crystal & symmetry & theory & m$_e$* along c [mₑ] \\
\hline
orthorhombic Zr$_6$BCl$_{14}$ & Cmce, no. 64 & ML-r2SCAN & 5.7 \\